These calculated values have been blurred a little, so none is exact.

Checked the approximate HSE06 metastable trap level Et − Ev (+1/+2) for the In_Hf–Sr_Hf center in m-HfO2 (remark: the host may rearrange around In_Hf–Sr_Hf(+2)) and got about 0.47 eV.
Property: metastable trap level Et − Ev (-3/-2); system: the Sn_Si–V_Si center in α-quartz SiO2 (remark: Sn_Si–v_Si(-2) can rearrange into a lower defect; Sn_Si–v_Si(-2) may not be converged; Sn_Si–v_Si can rearrange into a lower defect); approximate HSE06 value: 5.75 eV.
We report the approximate r²SCAN metastable trap level Et − Ev (-1/0) for the Ga_Al–Y_Al center in α-Al2O3 as 6.80 eV.
For C on Al's site next to Ti on Al's site in alpha-Al2O3 (R-3c), the metastable trap level Et − Ev (+1/+2) expected from approximate HSE06 is 4.46 eV.
Based on approximate HSE06, the metastable trap level Et − Ev (-2/-1) for a vacancy of Ti next to interstitial H in anatase TiO2 (I41/amd) is estimated at about 2.53 eV.
For the metastable trap level Et − Ev (+1/+2) for the Hf_Al–Si_Al center in corundum (Al2O3), the approximate HSE06 value is about 6.53 eV.
For the N_O–V_O center in monoclinic ZrHfO4 (Pc, long-range-ordered alloy) (remark: N_O–v_O(+5) may not be converged; a level of N_O–v_O may be missing), approximate HSE06 gives the metastable trap level Et − Ev (+5/+6) as 0.72 eV.
The approximate r²SCAN data give the metastable trap level Et − Ev (-2/-1) for Sc on Hf's site next to interstitial H in HfZrO4 (Pc, an ordered alloy) as about 2.6 eV.
The table lists the approximate HSE06 metastable trap level Et − Ev (-2/-1) for F on O's site next to a vacancy of Sc in cubic Sc2O3 (Ia-3) as about 1.2 eV.
The entry for the C_O–Zn_Ga center in β-Ga2O3 (C2/m) records the approximate r²SCAN metastable trap level Et − Ev (+1/+2) as 2.15 eV.
